Approximate values: calculated results with some random noise added.

System: the (Si_Hf + La_Hf) complex in tetragonal HfSiO4 (I4_1/amd, no. 141); functional: approximate hybrid DFT (HSE06); transition level ε(0/-) measured from the VBM: 1.48 eV.
Note on the (Ti_Al + F_O) complex in corundum (Al2O3): transition level ε(+/0) measured from the VBM with approximate hybrid DFT (HSE06) is about 5.59 eV.
The approximate PBE0 value of the transition level ε(0/-) measured from the VBM for Nb on Zr's site next to Sc on Zr's site in monoclinic ZrO2 (P21/c) is about 4.59 eV.
Result for the (O_N + B_N) complex in h-BN (P6_3/mmc, no. 194), approximate hybrid DFT (HSE06) level, transition level ε(0/-) measured from the VBM: 3.8 eV.
As for the (N_O + F_O) complex in cubic Sc2O3 (Ia-3, no. 206), the transition level ε(-/2-) measured from the VBM with approximate DFT (r2SCAN) comes out at about 4.72 eV.
Result for the point defect V_Ge in argutite (GeO2) (remark: v_Ge(0) can rearrange into a lower defect; the host may rearrange around v_Ge(0); the host may rearrange around v_Ge(-1); v_Ge can rearrange into a lower defect), approximate DFT (r2SCAN) level, transition level ε(0/-) measured from the VBM: 0.80 eV.
